Neural-network predictions (not simulated directly).

[ML-r²SCAN+rVV10 shifted to the HSE06 gap] P2O3F4 (Pcca): predicted excess of the optical onset over the energy gap = 0.618 eV
[ML-r²SCAN shifted to the HSE06 gap] BiErO3 (P21/m) (remark: 4f levels left out): predicted excess of the optical onset over the energy gap = 0.421 eV
[ML-r²SCAN+U shifted to the HSE06 gap] ZnCo2(AsO4)2(OH)2 (P21/c): predicted excess of the optical onset over the energy gap = 0.238 eV
[ML-r²SCAN shifted to the HSE06 gap] Cu3PbTeO7 (Pnma): predicted excess of the optical onset over the energy gap = 0.121 eV